Machine-learning estimates for real and hypothetical materials (not first-principles results).

Calculations on SrGeBi2NO4 (space group Pmc21, #26) with ML-r2SCAN yield an elastic constant (C66) of 32.8 GPa.

With ML-r2SCAN, we obtain for La2Co3 (space group Cmce, #64) an elastic constant (C66) of 15.7 GPa.

Calculations on Hf3Pt4Ga4 (space group I-42m, #121) with ML-r2SCAN yield an elastic constant (C66) of 85.9 GPa.

Calculations on Sr2Mg3Pt2 (space group C2/m) with ML-r2SCAN yield an elastic constant (C66) of 27.6 GPa.

With ML-r2SCAN, we obtain for Zr14Cu2Ni5Au3 (space group Pmm2, #25) an elastic constant (C66) of 46.8 GPa.

With ML-r2SCAN, we obtain for Li2PdH4 (space group Cmce, #64) an elastic constant (C66) of 20.4 GPa.

With ML-r2SCAN, we obtain for Sc4CS2 (space group I4/mmm) an elastic constant (C66) of 69.9 GPa.

Calculations on Bi2Zr6O15 (space group P-1, #2) with ML-r2SCAN yield an elastic constant (C66) of 69.9 GPa.

Calculations on MnFeRe2Ge2 (space group Pnma, #62) with ML-r2SCAN yield an elastic constant (C66) of 95.8 GPa.

Calculations on Ba2Rh3KMg4 (space group P-4m2, #115) with ML-r2SCAN yield an elastic constant (C66) of 19.6 GPa.

Calculations on P8Au8CN (space group P42/mnm, #136) with ML-r2SCAN yield an elastic constant (C66) of 31.6 GPa.

Calculations on Mn2Co12P7 (space group P21/m, #11) with ML-r2SCAN yield an elastic constant (C66) of 109.1 GPa.